Q: What does ML-DFT-HSE06 give for the CaMg$_3$HfN$_4$ (001) surface [I4$_1$/a, tetragonal] (from the bulk band edges)?
A: The valence band maximum below the vacuum level is 4.20 eV.

Q: What does ML-r²SCAN+rVV10 with HSE06 band edges give for the 1L ZrS$_2$/ZrC(100) interface (remark: this method failed a lab check)?
A: The n-type Schottky barrier is 0.27 eV.

Q: What does ML-r²SCAN+rVV10 give for LiBC [P6$_3$/mmc, hexagonal] (temperature: 300)?
A: The average LTC at room temperature excluding isotope scattering, from r2SCAN Boltzmann transport calculations is 125 W/(m K).

Q: What does ML-DFT-r2SCAN give for amorphous Ga68B32 oxide (remark: a learned potential made the glass)?
A: The static dielectric constant ε$_0$ is 8.7.